formula, functional, remark, volumetric mass density [g/cm^3]
Al₁₈.₉Si₁₂.₁P₄.₆O₆₄.₃ glass, ML-r2SCAN+rVV10, a learned potential made the glass, 2.59
Si₂₀.₇Hf₁₂.₇O₆₆.₇ glass, ML-r2SCAN+rVV10, a learned potential made the glass, 4.62
InGeSe glass (atomic ratio In:Ge:Se = 13:21:66), ML-r2SCAN+rVV10, a learned potential made the glass, 4.61
"Hf–Y–Ba–O–N glass (23 at.% Hf, 12.3 at.% Y, 3.1 at.% Ba, 49.9 at.% O and 11.7 at.% N)", ML-r2SCAN+rVV10, a learned potential made the glass, 7.77
Al₁₅.₁Hf₈.₅Zr₇.₇Sc₅.₅O₆₃.₂ glass, ML-r2SCAN+rVV10, a learned potential made the glass, 5.52
Sn₁₅.₆Ba₁₀.₉Al₉Ga₃.₅O₆₀.₉ glass, ML-r2SCAN+rVV10, a learned potential made the glass, 5.33
Ta86Sc8Ca6 glass, ML-r²SCAN, a learned potential made the glass, 13.56
amorphous Fe26Si3Te57Se14, ML-r2SCAN+rVV10, a learned potential made the glass, 5.44
"Ti–Zr–O–N glass (34.7 at.% Ti, 4.7 at.% Zr, 23.6 at.% O and 36.9 at.% N)", ML-r2SCAN+rVV10, a learned potential made the glass, 4.43
amorphous B44Si38Ge12Zn6 oxide, ML-r2SCAN+rVV10, a learned potential made the glass, 2.38
Zr₁₅.₈Si₁₄.₁P₃O₆₇.₂ glass, ML-r2SCAN+rVV10, a learned potential made the glass, 3.69
"Zr–Al–O–N glass (25 at.% Zr, 12.3 at.% Al, 50.7 at.% O and 11.9 at.% N)", ML-r2SCAN+rVV10, a learned potential made the glass, 4.90